Estimates for ideal, clean interfaces

* Pm-3m ErMg(110) on P-4m2 AlInP2(100) [zincblende (110)]: estimated r²SCAN+rVV10 (remark: this method failed a lab check: work of separation) work of separation W_sep 2.1 J/m^2
* film of PtSi(100) on Ag3Sn(100): estimated r²SCAN+rVV10 work of separation W_sep 2.1 J/m^2
* film of Hf3Te2(001) on MgO(100): estimated r²SCAN+rVV10 (remark: this method failed a lab check: work of separation) work of separation W_sep 0.4 J/m^2
* Fm-3m Co2MnAl(100) on I4mm Pb2ZrTiO6(100) [perovskite (110)]: estimated r²SCAN+rVV10 (remark: this method failed a lab check: work of separation) work of separation W_sep 2.1 J/m^2
* film of In(101) on LaH2(110): estimated r²SCAN+rVV10 work of separation W_sep 1.3 J/m^2
* film of W2C(010) on Lu(0001): estimated r²SCAN+rVV10 work of separation W_sep 4.7 J/m^2
* film of Th(111) on TaSb2(10-1): estimated r²SCAN+rVV10 work of separation W_sep 2.1 J/m^2
* film of TbZn(110) on Tm(0001): estimated r²SCAN+rVV10 work of separation W_sep 2.4 J/m^2
* film of Se(10-10) on monoclinic BiVO4(11-1): estimated r²SCAN+rVV10 work of separation W_sep 0.3 J/m^2
* film of HoHg(100) on Zn(0001): estimated r²SCAN+rVV10 work of separation W_sep 2.2 J/m^2
* film of RhTe(10-10) on Ni3Ge(110): estimated r²SCAN+rVV10 work of separation W_sep 2.3 J/m^2
* film of HoHg(100) on Ba3GeO(010): estimated r²SCAN+rVV10 (remark: this method failed a lab check: work of separation) work of separation W_sep 1.6 J/m^2
* C2/m CoGe(100) on Fm-3m La(111): estimated r²SCAN+rVV10 work of separation W_sep 3 J/m^2
* film of Fe(100) on KNbO3(100): estimated r²SCAN+rVV10 (remark: this method failed a lab check: work of separation) work of separation W_sep 0 J/m^2
* film of Cu(111) on V3B4(001): estimated r²SCAN+rVV10 work of separation W_sep 3.8 J/m^2
* film of CrSb(10-10) on BaZrN2(001): estimated r²SCAN+rVV10 (remark: this method failed a lab check: work of separation) work of separation W_sep 0.8 J/m^2
* Pm-3m SrHg(111) on P213 RhSi(111): estimated r²SCAN+rVV10 work of separation W_sep 2.2 J/m^2
* film of In(001) on AgInO2(01-12): estimated r²SCAN+rVV10 (remark: this method failed a lab check: work of separation) work of separation W_sep 1.1 J/m^2
* film of CaAg(111) on Ta2Si(101): estimated r²SCAN+rVV10 work of separation W_sep 2.1 J/m^2
* film of CuAu(001) on Lu2Si2O7(010): estimated r²SCAN+rVV10 (remark: this method failed a lab check: work of separation) work of separation W_sep 1.4 J/m^2
* Ti-terminated Ti2AlN(0001) (211 MAX type)/Au(111) interface: estimated r²SCAN+rVV10 (remark: this method has passed no lab check, and failed one on pairs that react) work of separation W_sep 4.6 J/m^2
* film of Zr5Ge3(0001) on KYS2(0001): estimated r²SCAN+rVV10 (remark: this method failed a lab check: work of separation) work of separation W_sep 1 J/m^2
* film of TaB(001) on Y2C(0001): estimated r²SCAN+rVV10 work of separation W_sep 2.7 J/m^2
* film of K3AuO(110) on Na2S5(001): estimated r²SCAN+rVV10 work of separation W_sep 0.7 J/m^2